Machine-learning estimates, not calculations

According to ML-predicted r2SCAN+rVV10, PrMg(100) on SrS2(100) (remark: this method failed a lab check: work of separation) has a separation work of 2.75 J/m^2. According to ML-predicted r2SCAN+rVV10, calcium hexaboride-structured LaB6(111) covered by Pd(111) (remark: this method has passed no lab check, and failed one on pairs that react) has an ideal work of separation (W_sep) of 2.96 J/m^2. At the ML-predicted r2SCAN+rVV10 level, Ti2GaC(0001) on HoHg(111) shows a separation work of 3.11 J/m^2. According to ML-predicted r2SCAN+rVV10, ScAlN2(010) [wurtzite (10-10)] on BaZrO3(110) has a separation work of 1.57 J/m^2. At the ML-predicted r2SCAN+rVV10 level, VP(10-10) on LaPd3(110) shows a separation work of 2.78 J/m^2. According to ML-predicted r2SCAN+rVV10, Ir(111) on LaOF(101) (remark: this method failed a lab check: work of separation) has a separation work of 1.26 J/m^2. According to ML-predicted r2SCAN+rVV10, TmTl(110) on Ca2SiO4(010) (remark: this method failed a lab check: work of separation) has a separation work of 1.47 J/m^2. According to ML-predicted r2SCAN+rVV10, Rh2P(110) on TlCl(110) (remark: this method failed a lab check: work of separation) has a separation work of 0.96 J/m^2.